{"formula": "NaCuF3", "sg": "Pnma", "xc": "ML-r²SCAN+U and HSE06", "ε(0)": 6.52}
{"formula": "As2InSe4Cl", "sg": "Cmc21", "xc": "ML-r²SCAN and r²SCAN+rVV10", "ε(0)": 23.7}
{"formula": "In3Al2As5", "sg": "C2", "xc": "ML-HSEsol", "ε(0)": 12.1}
{"formula": "Te3Si2O13", "sg": "P-1", "xc": "ML-r²SCAN+U", "ε(0)": 8.0}
{"formula": "NaGaGe2O6", "sg": "C2/c", "xc": "ML-DFT-r2SCAN", "ε(0)": 9.4}
{"formula": "K3Sb", "sg": "R-3", "xc": "ML-r²SCAN and r²SCAN+rVV10", "ε(0)": 10.3}
{"formula": "Ba2NiO3", "sg": "C2/m", "xc": "ML-r²SCAN+U and HSE06", "ε(0)": 20.3}
{"formula": "Ti4O3F9", "sg": "C2", "xc": "ML-r²SCAN+U and HSE06", "ε(0)": 20.3}